A fitted model's guesses for known or invented materials (not simulated directly)

Compound  Symmetry  Method  Result
Ca3PaSn3Ge2Au9  P-43m  ML-r2SCAN  Debye temperature 156 K
Zr3Ta5Mo4Rh5Au4  P2/m  ML-r2SCAN  absorption of a small sphere in water (400 to 700 nm) 10.1 μm²/μm³
YTeS  Cmcm  ML-r2SCAN+rVV10  elastic constant (C13) 35 GPa
Rb2ZrBr2Cl4  I4/mmm  ML-r2SCAN+rVV10  volume 30.3 Å³/atom
W2Pt2Pd4In4Cd2Ta  P-6m2  ML-r2SCAN  resistivity times mean free path along worst axis 35.2 ×10⁻¹⁶ Ω m²
Ca6Sn2P3S  C2/m  ML-r2SCAN+rVV10  reflectance (450 nm) 32.4 %
Rh3Ga2Zn3Al2La4  P-6m2  ML-r2SCAN  mean sound speed 2.21 km/s
C16H9NO2Se  P-1  ML-r2SCAN+rVV10 shifted to the HSE06 gap  refractive index at 589 nm 2.16